Estimated by a model fitted to DFT

{"formula": "MgB-terminated MgB₂(101̄4) (aluminium diboride type)–Na(110) interface", "xc": "ML-r2SCAN+rVV10", "remark": "this method has passed no lab check, and failed one on pairs that react", "separation work [J/m2]": 1.06}
{"formula": "I4̄2d AgInSe₂(101) grown on Fm3̄m RbCl(110)", "xc": "ML-r2SCAN+rVV10", "ideal work of separation (W_sep) [J/m2]": 0.39}
{"formula": "I4/mmm WSi2(001) on Fm-3m VN(100)", "xc": "ML-r2SCAN+rVV10", "ideal work of separation (W_sep) [J/m2]": 2.02}
{"formula": "Fm3̄m Pt(111) grown on P6₃/mmc CrSb(0001)", "xc": "ML-r2SCAN+rVV10", "ideal work of separation (W_sep) [J/m2]": 4.04}
{"formula": "P6₃mc AlN(0001)B grown on Fm3̄m KCl(100)", "xc": "ML-r2SCAN+rVV10", "ideal work of separation (W_sep) [J/m2]": 0.77}
{"formula": "P-62m TaN(11-20) on P6/mmm BaAg5(10-10)", "xc": "ML-r2SCAN+rVV10", "ideal work of separation (W_sep) [J/m2]": 1.74}
{"formula": "R3̄m As(0001) grown on Fm3̄m RbF(100)", "xc": "ML-r2SCAN+rVV10", "remark": "this method failed a lab check: work of separation", "ideal work of separation (W_sep) [J/m2]": 0.18}
{"formula": "Pm3̄m YB₆(110) grown on Fm3̄m TiN(100)", "xc": "ML-r2SCAN+rVV10", "ideal work of separation (W_sep) [J/m2]": 2.04}
{"formula": "I4̄ Zr₃Te(110) grown on P6₃/mmc WSe₂(0001)", "xc": "ML-r2SCAN+rVV10", "remark": "this method failed a lab check: work of separation", "ideal work of separation (W_sep) [J/m2]": 1.55}
{"formula": "I4/mmm MoSi₂(001) grown on Pnma CoB(001)", "xc": "ML-r2SCAN+rVV10", "ideal work of separation (W_sep) [J/m2]": 4.44}
{"formula": "Pna2₁ MgGeN₂(010) grown on I4̄ ZnGa₂S₄(100)", "xc": "ML-r2SCAN+rVV10", "ideal work of separation (W_sep) [J/m2]": 0.86}
{"formula": "Pnma Nb₂C(100) grown on I4/mmm MoSi₂(101)", "xc": "ML-r2SCAN+rVV10", "ideal work of separation (W_sep) [J/m2]": 4.09}
{"formula": "Pnma Ca₃SiO(100) grown on P4̄3m Cu₃NbS₄(110)", "xc": "ML-r2SCAN+rVV10", "ideal work of separation (W_sep) [J/m2]": 1.45}
{"formula": "Fd3̄m YNi₂(110) grown on C2/m Nb₂Se(001)", "xc": "ML-r2SCAN+rVV10", "ideal work of separation (W_sep) [J/m2]": 2.48}
{"formula": "Fm-3m Ir(111) on Fddd Ag2SO4(111)", "xc": "ML-r2SCAN+rVV10", "remark": "this method failed a lab check: work of separation", "ideal work of separation (W_sep) [J/m2]": 1.38}
{"formula": "P42/nmc ZrO2(100) on Pna21 ZnGeN2(010)", "xc": "ML-r2SCAN+rVV10", "ideal work of separation (W_sep) [J/m2]": 1.64}